* Rb₄TlAgI₂Cl₄ in P1̄: ML-r²SCAN+rVV10 hole mass (along c) 3.4 m_e
* NiBr₂ in I4̄2d: ML-r²SCAN+rVV10 hole mass (along c) 3.1 m_e